Estimates, from a fitted model

# ML-estimated band gap [eV]; ML-estimated Young's modulus [gigapascals]; ML-estimated highest Raman-active frequency [cm^-1]; ML-estimated thermal conductivity k [W/(m K)]; ML-estimated bulk modulus B [GPa]
zirconium tin telluride (ZrSnTe4) is 0.36 42.2 220 1.10 27
Zn0.9Cd0.1Cl2 is 5.84 23.6 330 1.39 18
Li0.96Cu0.04Ba2AlS4 is 3.60 64 480 1.22 48
Bi5Cl12Cu3 (R3c) is 1.68 23.5 260 0.400 24
Bi2 Ca3 Se4 Te2 is 0.67 57 200 0.77 43
Ge1 S2 Se2 Sn3 is 1.05 44.2 280 0.80 37
GdGa0.95Al0.05O3 is 5.50 223 690 4.44 180
Cu2 Eu1 S2 Se2 Sn1 is 1.71 56 320 1.14 52
VFe0.2Bi0.8Se2O8 is 2.01 69 940 1.47 46
LiRhF4 is 3.12 81 600 3.44 63
mercury beryllium zinc telluride (Hg0.95Be0.05ZnTe2) is 0.79 49.1 290 1.02 45
cesium yttrium copper sulfide (CsYCuS3) is 1.94 56 350 1.04 40
Cd2 S2 Sn1 Te2 is 1.45 36.5 320 0.84 30
PbS0.97Te0.03 is 0.43 72 74 1.68 53
potassium thallium oxide (K9Tl4O3) is 0.77 27.5 260 0.77 21
lead barium sulfide (Pb0.85Ba0.15S) is 1.13 65 190 0.69 47
tin lead selenide (Sn0.61Pb0.39Se) is 0.20 66 65 1.04 51
silver zinc indium sulfide (Ag0.96Zn0.04InS2) is 1.93 43.4 330 1.23 53
K2In3AgSe5.4S0.6 is 1.79 31.4 300 0.58 25
ytterbium nickel manganese oxide (Yb2NiMnO6) is 1.58 200 630 3.03 180
Zn0.7Mg0.3Al2O4 is 6.65 276 800 8.5 200
B6 Sb1 is 2.88 349 1000 47.7 150
Ag1 As1 O5 W1 is 3.06 64 970 1.14 50
Al4 Nb2 O9 Se3 Zn1 is 2.52 135 840 2.45 110